Machine-learning estimates, not calculations

Q: What does ML-estimated r2SCAN+rVV10 give for I41md TaAs(001) on Cmcm Pd3Te2(010)?
A: The work per unit area to separate the interface into two free surfaces is 1.45 J m-2.

Q: What does ML-estimated r2SCAN+rVV10 give for Ni2B(211) (I4/mcm) deposited on HoHg(110) (Pm-3m)?
A: The work per unit area to separate the interface into two free surfaces is 3.2 J m-2.

Task: estimate the ML-estimated r2SCAN+rVV10 result for BaNb4O6(001) (P4/mmm) deposited on Sr3P4(110) (Fdd2) (remark: this method failed a lab check: work of separation).
Answer: work per unit area to separate the interface into two free surfaces 1.15 J m-2

Task: estimate the ML-estimated r2SCAN+rVV10 result for VN(100) (Fm-3m) deposited on ScB2(10-11) (P6/mmm).
Answer: work per unit area to separate the interface into two free surfaces 2.46 J m-2

Q: What does ML-estimated r2SCAN+rVV10 give for ZnAl2S4(111) (Fd-3m) deposited on SrZn2As2(0001) (P-3m1)?
A: The work per unit area to separate the interface into two free surfaces is 0.96 J m-2.

Task: estimate the ML-estimated r2SCAN+rVV10 result for Si(110) (Fd-3m) deposited on PbTiO3(100) (P4mm).
Answer: work per unit area to separate the interface into two free surfaces 1.39 J m-2

Task: estimate the ML-estimated r2SCAN+rVV10 result for CdSnAs2(100) (I-42d) deposited on CoCr2O4(100) (Fd-3m).
Answer: work per unit area to separate the interface into two free surfaces 1.43 J m-2

Q: What does ML-estimated r2SCAN+rVV10 give for NbRu(111) (P4/mmm) deposited on Mo(111) (Im-3m)?
A: The work per unit area to separate the interface into two free surfaces is 6.5 J m-2.

Task: estimate the ML-estimated r2SCAN+rVV10 result for TaC(100) (Fm-3m) deposited on CoGe2(110) (Cmce).
Answer: work per unit area to separate the interface into two free surfaces 2.35 J m-2

Task: estimate the ML-estimated r2SCAN+rVV10 result for Zr2Ni(211) (I4/mcm) deposited on RuAs2(010) (Pnnm) (remark: this method failed a lab check: work of separation).
Answer: work per unit area to separate the interface into two free surfaces 3.29 J m-2

Task: estimate the ML-estimated r2SCAN+rVV10 result for Cd(0001) (P63/mmc) deposited on BaAgP(0001) (P63/mmc) (remark: this method failed a lab check: work of separation).
Answer: work per unit area to separate the interface into two free surfaces 0.63 J m-2

Q: What does ML-estimated r2SCAN+rVV10 give for NdCd(110) (Pm-3m) deposited on MnPt(110) (P4/mmm)?
A: The work per unit area to separate the interface into two free surfaces is 2.88 J m-2.

Q: What does ML-estimated r2SCAN+rVV10 give for La(001)/PtSi(210) (remark: this method has passed no lab check, and failed one on pairs that react)?
A: The reversible work per unit area to separate the interface into two free surfaces is 3.18 J m-2.

Q: What does ML-estimated r2SCAN+rVV10 give for Cu2SiS3(010) (Cc) deposited on NaInSe2(10-11) (R-3m)?
A: The work per unit area to separate the interface into two free surfaces is 0.34 J m-2.

Q: What does ML-estimated r2SCAN+rVV10 give for VTc(111) (Pm-3m) deposited on NaRhO2(10-14) (R-3m) (remark: this method failed a lab check: work of separation)?
A: The work per unit area to separate the interface into two free surfaces is 2.92 J m-2.

Task: estimate the ML-estimated r2SCAN+rVV10 result for Ta2Se(001) (P4/nmm) deposited on Bi2Ru2O7(100) (Fd-3m).
Answer: work per unit area to separate the interface into two free surfaces 0.58 J m-2